monoclinic CdAg₄Si₂S₇ [Cc, #9], niobium-on-silicon substitution / ML-r2SCAN with HSE06 band edges (remark: further charges may be stable) / transition level above valence band (0/-1) 1.99 eV
triclinic HgCaSe₂ [P-1, #2], missing mercury atom / ML-HSE06 (remark: further charges may be stable) / transition level above valence band (0/-1) 0.86 eV
ZnSnSb2 [I-42d], Cr on Zn's site / ML-HSE06 (remark: further charges may be stable) / transition level above valence band (0/-1) 0.32 eV
GaP [P63mc], Zn on Ga's site / ML-r2SCAN with HSE06 band edges (remark: further charges may be stable) / transition level above valence band (0/-1) 0.05 eV